orthorhombic Ba4Pt5Ni in #38
functional: ML-r²SCAN
shear modulus G: 24 GPa

La2Sc2Si2C in I4/mmm
functional: ML-r²SCAN
shear modulus G: 54 GPa